A fitted model's guesses (not first-principles results).

| Formula | Symmetry | Functional | WF [eV] |
|---|---|---|---|
| FeSn₁₃Ir(11-20) slab | #187 | ML-r²SCAN | 4.23 |
| Hf₁₃Tl₂GaSn₆C₃N₅(20-21) slab | #187 | ML-r2SCAN+rVV10 | 3.88 |